Estimates from a network trained on simulations for materials that may not exist (not calculations)

When CoNi3O8 (P63mc, no. 186) is calculated with ML-r2SCAN+U, the hole mass is 6 m_e.
We ran ML-r2SCAN meta-GGA on CdAu2S4 (I41/a, no. 88) and found that its hole mass is 1.6 m_e.
When Cs2U(PO4)2 (P-3, no. 147) is calculated with ML-r2SCAN+U, the hole mass is 31 m_e.
When CdGe(PO4)2 (C2/m) is calculated with ML-r2SCAN meta-GGA, the hole mass is 1.8 m_e.